crystal  space group  theory  estimated band gap [eV]
AgMnGe2O6  C2/c  ML-HSE  2.32
Rb3InI4  No. 65  ML-HSE  3.71
Y4Se3O3  No. 119  ML-HSE  2.81
MnPd4Au3  No. 139  ML-HSE  0.00
Li4WF8  No. 62  ML-HSE  2.48
Sn2Ge3H5Br5O5  No. 8  ML-HSE  3.66
Be3Hg3P4  No. 6  ML-HSE  0.64
Zn4Cd2Sn4Se11  No. 8  ML-HSE  0.77
Sr16RuSi7O32  Cm  ML-HSE  2.65
SrGdO4  No. 15  ML-HSE  2.32
La4AlIr3  No. 139  ML-HSE  0.00
EuYBiCl3O15  C2/c  ML-HSE  2.77